| Formula | Space group | Method | ε_2 at 5 eV excluding the intraband (Drude) term |
|---|---|---|---|
| Sb2RuAu | P4/mmm, #123 | ML-DFT (r2SCAN) | 8.7 |